Surrogate-model predictions

[estimated HSE06] β-Si3N4 (space group P63/m), S_N-V_N pair (remark: shallow levels aren't counted): distance of the 0/-1 level below the conduction band = 1.49 eV
[ML-estimated HSE06] bulk 2H-WSe2, single Re atom replacing W immediately neighbouring interstitial C (remark: shallow levels aren't counted): ε(+2/+1) measured down from the conduction band edge = 1.16 eV
[surrogate HSE06] zinc-blende CdTe (space group F-43m), Br_Te substitution paired with a carbon atom at an interstitial site (remark: shallow levels aren't counted): ε(+3/+1) measured down from the conduction band edge = 1.48 eV
[ML-estimated HSE06] alpha-quartz SiO2 (space group P3221), first-neighbour pair formed by a single P atom replacing O and a single Si vacancy (remark: shallow levels aren't counted): CBM-referenced depth of ε(0/-1) = 3.52 eV
[ML-estimated HSE06] rutile SnO2 (space group P42/mnm), Hf on the Sn site paired with a missing Sn atom (remark: shallow levels aren't counted): distance of the -1/-3 level below the conduction band = 0.52 eV
[estimated HSE06] HfO2 (space group Pca21), V_O-Cu_i pair (remark: shallow levels aren't counted): CBM-referenced depth of ε(+1/-1) = 1.11 eV
[ML-HSE06] cubic In2O3, nearest-neighbour pair of the S-on-O substitution and a single In interstitial (remark: shallow levels aren't counted): +3/+1 thermodynamic level below the CBM = 0.13 eV
[ML-HSE06] β-Ga2O3 (space group C2/m), lithium in place of one gallium atom next to a chromium interstitial (remark: shallow levels aren't counted): transition level below conduction band (+2/+1) = 2.81 eV
[ML-estimated HSE06] wurtzite AlN (space group P63mc), Mg on Al's site next to Sn on Al's site (remark: shallow levels aren't counted): transition level below conduction band (+1/0) = 5.37 eV
[ML-predicted HSE06] litharge-type SnO, C on O's site next to S on O's site (remark: shallow levels aren't counted): CBM-referenced depth of ε(+1/0) = 0.42 eV
[ML-HSE06] silicon, one Li atom in an interstitial position in the first coordination shell of S at a site normally held by Si (remark: shallow levels aren't counted): depth of the +2/+1 level below the CBM = 1.08 eV
[ML-predicted HSE06] wurtzite GaN, substitutional Ti on the Ga sublattice beside Na on the Ga site (remark: shallow levels aren't counted): distance of the 0/-1 level below the conduction band = 2.5 eV
[ML-HSE06] germanium, Zn atom occupying a Ge site beside an In_Ge substitution (remark: shallow levels aren't counted): -1/-2 transition level relative to the CBM (downward) = 0.42 eV
[ML-predicted HSE06] anatase TiO2, Mg atom occupying a Ti site beside As on the Ti site (remark: shallow levels aren't counted): +2/+1 thermodynamic level below the CBM = 2.94 eV
[ML-HSE06] 2H-MoS2 (space group P63/mmc), In on Mo's site next to Re on Mo's site (remark: shallow levels aren't counted): 0/-1 thermodynamic level below the CBM = 1.39 eV
[ML-HSE06] zircon, ZrSiO4, F_O substitutional defect and substitutional Zn on the Zr site side by side (remark: shallow levels aren't counted): CBM-referenced depth of ε(-1/-3) = 0.31 eV
[ML-HSE06] α-Al2O3 (space group R-3c), Ti on Al's site next to interstitial Na (remark: shallow levels aren't counted): depth of the +2/+1 level below the CBM = 4.52 eV
[estimated HSE06] diamond, 1NN complex of Li at an interstitial site with As on the C sublattice (remark: shallow levels aren't counted): +2/+1 thermodynamic level below the CBM = 2.74 eV
[ML-estimated HSE06] zincite (ZnO), As-on-Zn substitution directly beside Mg occupying one Zn site (remark: shallow levels aren't counted): charge transition level (+2/+1) below the conduction band minimum = 1.12 eV
[surrogate HSE06] cubic Y2O3 (space group Ia-3), missing O atom beside Zn substituting for Y (remark: shallow levels aren't counted): charge transition level (0/-1) below the conduction band minimum = 1.34 eV
[ML-estimated HSE06] 4H-SiC (space group P63mc), nearest-neighbor pair of interstitial F and Ge on the C site (remark: shallow levels aren't counted): charge transition level (0/-1) below the conduction band minimum = 2.07 eV
[ML-estimated HSE06] Hf0.5Zr0.5O2 in hafnia's polar orthorhombic form, with Hf and Zr in alternate (001) planes, interstitial sodium beside phosphorus in place of one zirconium atom (remark: shallow levels aren't counted): depth of the +2/0 level below the CBM = 1.42 eV
[surrogate HSE06] hafnon, HfSiO4, Cd occupying one Hf site paired with one O atom in place of a host Si atom at nearest-neighbour distance (remark: shallow levels aren't counted): energy of the +2/+1 transition below the conduction band bottom = 7.11 eV
[ML-HSE06] wurtzite BeO (space group P63mc), first-neighbour pair formed by the Ca_Be substitutional defect and S occupying one O site (remark: shallow levels aren't counted): distance of the 0/-2 level below the conduction band = 0.92 eV
[surrogate HSE06] alpha-quartz GeO2, In-for-Ge substitution complexed with vanadium at an interstitial site (remark: shallow levels aren't counted): (+2/+1) defect level below the bottom of the conduction band = 5.18 eV
[estimated HSE06] MgO (space group Fm-3m), Cu on Mg's site next to Ti on Mg's site (remark: shallow levels aren't counted): energy of the +2/+1 transition below the conduction band bottom = 3.87 eV
[ML-estimated HSE06] BN (space group F-43m), Co_i-H_i pair (remark: shallow levels aren't counted): CBM-referenced depth of ε(0/-1) = 0.02 eV